# Output of a DFT surrogate for real and hypothetical materials (not calculations)

Formula  Symmetry  Case  Method  Remark  Result
LaPt2Si2Zr  P63/mmc, no. 194  -  ML-DFT-r2SCAN  -  DFT+SOC formation energy -1.2 eV/atom
AlLiSiTe4  I-4, no. 82  -  ML-r2SCAN+rVV10  -  electron effective mass me* along the c direction 0.5 m_e
K3YRe3Cl15  P1  -  ML-r2SCAN and r2SCAN+rVV10  -  highest polar LO phonon frequency 379 cm^-1
BaNiSi2  Cmcm, no. 63  -  ML-DFT-r2SCAN  -  spectral extent of optical hyperbolicity 0.00 eV
Al3B20Cu2Hf5  Immm, no. 71  -  ML-DFT-r2SCAN  -  d(log moment)/d(log volume) 2.0
CoIrMg2O6  P21/c, no. 14  -  ML-DFT-r2SCAN  -  spontaneous magnetization 0.01 T
CaCu2Ni3Pt2Sc3  I4/mmm, no. 139  -  ML-DFT-r2SCAN  -  C12 97 GPa
InK5Se4  P21/m, no. 11  at 300 K  ML-r2SCAN+rVV10  -  phonon frequency below which 50% of the heat is carried 23 cm^-1
MgPb16S26Sb2  R-3m, no. 166  at 300 K  ML-r2SCAN+rVV10  -  lattice thermal conductivity κL 0.8 W m⁻¹ K⁻¹
Ge9PtY2  P4/mmm, no. 123  -  ML-DFT-r2SCAN  -  ρ × λ (best axis) 17 ×10⁻¹⁶ Ω m²
Al9CaMg2  Cmcm, no. 63  -  ML-DFT-r2SCAN  -  reflection dip wavelength λ_dip 601 nm
BBa2CrTe5  C2/c, no. 15  -  ML-r2SCAN+rVV10  -  volumetric mass density 5.7 g cm⁻³
amorphous Ta91Ge9 oxide  -  -  ML-r2SCAN+rVV10  a learned potential made the glass  mean number of nearest neighbours around a cation 5.5
LuMgPb  I4/mmm, no. 139  -  ML-DFT-r2SCAN  -  TD 231 K
C2K2MnO6  R-3m, no. 166  -  ML-r2SCAN+U shifted to the HSE06 gap  -  refractive index perpendicular to the c axis at 589 nm 1.7
Nd2Ge3Pt6  I41/amd  -  ML-DFT-r2SCAN  -  cohesive energy 5.8 eV/atom
Cr4HfTa  F-43m, no. 216  -  ML-DFT-r2SCAN  -  R at the reflectance dip 60 %
CeMg2Pd9  R-3m, no. 166  -  ML-DFT-r2SCAN  -  imaginary dielectric function ε2 (interband only) at 3 eV 12
SnTe4Zn2  I-4, no. 82  Te interstitial, in the growth that favours it most  ML-r2SCAN+rVV10 with HSE06 band edges  further charges may be stable  formation energy at the VBM for charge state +1 1.9 eV
ordered Ta0.5Nb0.5Ag3Se4  P-43m, no. 215  -  ML-r2SCAN+rVV10 and r2SCAN  -  longitudinal g_max 110 mV m/N
Cs4O30Rb6W3Zn4  Pma2, no. 28  -  ML-r2SCAN + SOC  -  α (VB spin splitting) 0.055 eV Å
Al3Hf2Pd  P63/mmc, no. 194  -  ML-DFT-r2SCAN  -  αs (opaque sample) 44 %
Bi2O4Sr  C2/m, no. 12  Si-for-Bi substitution  ML-r2SCAN+rVV10, against HSE06's band edges  -  depth ΔE of the deepest defect level from the closer of Ec and Ev 1.0 eV
CdS3Si  R-3, no. 148  -  ML-r2SCAN+rVV10  -  cohesive energy 3.7 eV/atom
Ba2NiZn  R-3m, no. 166  -  ML-r2SCAN+rVV10  -  DFT+SOC formation energy -0.1 eV/atom
Br5Cl3Ge3Te  P21, no. 4  -  ML-r2SCAN+rVV10  -  elastic modulus 11 GPa
fcc Cu(110) with a tetragonal Sn(110) overlayer  -  -  ML-r2SCAN+rVV10  -  shortest interatomic distance across the interface 2.6 Å
S3ScYb  P63cm, no. 185  -  ML-r2SCAN+U  -  in-plane (ab) hole effective mass 1.6 m_e
TeSeO  R-3m  (01-12) surface  ML-DFT-r2SCAN  -  height of occupied surface states above the valence-band maximum (VBM) 0.14 eV
Cu(C4H4N2)(SCN)  P21  -  ML-r2SCAN+rVV10  -  predicted volume deformation potential of the minimum direct band gap 0.5 eV
Ga2V5Zn2  C2/m, no. 12  -  ML-DFT-r2SCAN  -  figure of merit ρ0λ 26 ×10⁻¹⁶ Ω m²
BiO6Pb2Sn  R3, no. 146  -  ML-r2SCAN+U shifted to the HSE06 gap  -  Δn (long-wavelength limit) 0.10